README: all listed values are machine-learned estimates of what the stated method would give and should not be cited as calculations or measurements. Some random noise has been added.

ML-hybrid DFT (HSE06) E_bind (positive means attraction) for neutral pair from neutral constituents for a defect pair of substitutional Nb on the In site and substitutional Ca on the In site in bixbyite In2O3 (Ia-3): 3.6 eV.
The ML-hybrid DFT (HSE06) binding energy (positive if they attract) (between neutral defects) for the W(i)-N(O) associate in hexagonal lanthanum sesquioxide is 4.3 eV.
Applied to the V_Te–As_Te complex in cubic ZnTe, ML-hybrid DFT (HSE06) gives the binding energy Eb for neutral defects (positive = bound) as about 2.2 eV.
We consider a complex of a substitutional As impurity at the C site and a substitutional In impurity at the Si site in 4H-SiC, for which the ML-hybrid DFT (HSE06) complex binding energy (neutral pair from neutral constituents, positive = bound) is 2.7 eV.
